Surrogate-model predictions

According to estimated HSE06, Ag on Zr's site next to interstitial Co in monoclinic ZrO2 has a binding energy (positive if they attract) (between neutral defects) of 6.1 eV.
At the surrogate HSE06 level, the nearest-neighbour configuration of S substituting for Si and a single N atom replacing C in 3C-SiC shows a binding energy (Fermi level at mid-gap) of -0.42 eV.
At the estimated HSE06 level, the first-neighbour pair formed by Sc substituting for Zn and Na substituting for Zn in zinc-blende ZnSe in F-43m shows a binding energy (positive if they attract) (Na_Zn(-1) + Sc_Zn(+1) → Na_Zn–Sc_Zn(0)) of 0.4 eV.
According to surrogate HSE06, the nearest-neighbour configuration of a single C atom replacing O and the Si_Al substitutional defect in theta-Al2O3 has a defect-pair binding energy for C_O(0) + Si_Al(+1) → C_O–Si_Al(+1) of 0.54 eV.
At the ML-HSE06 level, a single F interstitial and Cr at an interstitial site side by side in α-quartz SiO2 shows an energy lowering upon pairing, Cr_i(0) + F_i(-1) → Cr_i–F_i(-1) of 0.49 eV.
At the ML-estimated HSE06 level, germanium replacing a gallium atom next to manganese in place of one gallium atom in InGaZnO4 in P2/m (an ordered alloy) shows a pair binding energy at total charge +2 of -0.29 eV.
According to ML-HSE06, In on Si's site next to vanadium (V, which isn't a vacancy) on Si's site in diamond cubic Si in Fd-3m has a pair binding energy (In_Si⁻¹ + vanadium_Si⁺¹ → (In_Si–vanadium_Si)⁰, energy released on pairing) of 1.03 eV.
At the ML-estimated HSE06 level, one Hf atom in place of a host Ga atom directly beside the Li_i defect in zinc-blende GaAs shows a complex binding energy for total charge 0 of -0.01 eV.
At the ML-predicted HSE06 level, Y on In's site next to interstitial C in In0.5Ga0.5As, with In and Ga in alternate (001) planes (the real alloy is mostly random) shows a binding energy of the complex formed via Y_In(0) + C_i(+2) → Y_In–C_i(+2) of 0.29 eV.
According to ML-predicted HSE06, substitutional S on the N site in the first coordination shell of the Br-on-N substitution in wurtzite GaN in P63mc has a binding energy when E_F lies at the conduction band's bottom of -0.01 eV.
According to ML-estimated HSE06, a Hf_Ge substitution next to a Cr atom at an interstitial site in quartz-type GeO2 has a binding energy (positive if they attract) (Fermi level at the host's own trapped hole's level) of 0.17 eV.
According to ML-HSE06, a complex of copper replacing a molybdenum atom and a Sc_Mo substitution in bulk 2H-MoS2 has an energy released by the reaction Cu_Mo(0) + Sc_Mo(-1) → Cu_Mo–Sc_Mo(-1) of 0.53 eV.
According to ML-predicted HSE06, the nearest-neighbour configuration of a single Ge atom replacing B and an interstitial Mn atom in BN in F-43m has a binding energy of the neutral pair of 2.13 eV.
According to ML-estimated HSE06, Cl on O's site next to Ga on Sn's site in rutile SnO2 has a binding energy associated with Cl_O(+1) + Ga_Sn(-1) → Cl_O–Ga_Sn(0) of 1.12 eV.
According to ML-HSE06, interstitial Mn next to interstitial O in HfO2 in Pca21 has a binding energy (positive if they attract) (between neutral defects) of 3.03 eV.
According to ML-HSE06, a single N atom replacing O in the first coordination shell of substitutional Zr on the Sn site in litharge-type SnO has a binding energy (positive if they attract) (N_O(-1) + Zr_Sn(0) → N_O–Zr_Sn(-1)) of -0.04 eV.
At the estimated HSE06 level, the Fe_Zr-N_O complex in HfZrO4 in Pc (an ordered alloy) shows an energy released by the reaction Fe_Zr(0) + N_O(+5) → Fe_Zr–N_O(+5) of 1.54 eV.
According to surrogate HSE06, the Ca_In-W_In complex in bixbyite In2O3 has a stabilization energy of the pair in Ca_In(-1) + W_In(+3) → Ca_In–W_In(+2) of 1.35 eV.
According to estimated HSE06, a nearest-neighbor pair of substitutional In on the Al sublattice and substitutional As on the N sublattice in wurtzite AlN in P63mc has a binding energy, neutral complex from neutral partners of -0.07 eV.
At the ML-predicted HSE06 level, substitutional Be on the In site immediately neighbouring a single Ga atom replacing P in zinc-blende InP in F-43m shows a binding energy (positive if they attract) (between neutral defects) of 1.43 eV.
At the ML-estimated HSE06 level, substitutional Ge on the Ga sublattice paired with Zn on the Ga site in β-Ga2O3 shows a binding energy evaluated at mid-gap of 0.52 eV.
According to ML-predicted HSE06, B on Si's site next to interstitial Li in β-Si3N4 has a binding energy of the neutral pair of 5.48 eV.
At the estimated HSE06 level, the nearest-neighbour configuration of Re substituting for Al and one Ca atom in place of a host Al atom in rhombohedral LaAlO3 shows a neutral complex dissociation energy of 3.88 eV.
According to ML-predicted HSE06, a single B atom replacing Ge with O on the Ge sublattice as its nearest neighbour in SiGe, ordered as zinc blende (the real alloy is random) has a binding energy (Fermi level at the conduction band's bottom) of 0.05 eV.
At the ML-estimated HSE06 level, Ca on Zn's site next to Si on Zn's site in zincite (ZnO) shows a binding energy (Fermi level at the conduction band's bottom) of 0.14 eV.
According to surrogate HSE06, the nearest-neighbour pair of interstitial O and the Ge_C substitutional defect in C in Fd-3m has a binding energy (positive if they attract) (Fermi level at the valence band's top) of 0.27 eV.
According to ML-predicted HSE06, a Sr_Ga substitution next to a N atom at an interstitial site in zinc-blende GaP in F-43m has a binding energy (positive if they attract) (between neutral defects) of 1.12 eV.
According to ML-HSE06, a single S atom replacing N with a vacant O site as its nearest neighbour in orthorhombic Si2N2O has a reaction energy gain for S_N(-1) + v_O(-1) → S_N–v_O(-2) of 0.42 eV.
According to ML-predicted HSE06, the In_Y-N_O pair in bixbyite Y2O3 has a reaction energy gain for In_Y(0) + N_O(+3) → In_Y–N_O(+3) of 0.95 eV.
According to ML-estimated HSE06, Sb on the Ge site beside Pt replacing a Ge atom in germanium has a binding energy evaluated at the valence band's top of 0.19 eV.
At the ML-estimated HSE06 level, a vacant O site paired with a vacancy on the Mg sublattice at nearest-neighbour distance in rock-salt MgO shows a pair binding energy at total charge 0 of 2.51 eV.
At the estimated HSE06 level, Ag on the Ti sublattice and interstitial Cu on neighbouring sites in rutile TiO2 shows a binding energy (attraction positive) for Ag_Ti(-3) + Cu_i(0) → Ag_Ti–Cu_i(-3) of 0.33 eV.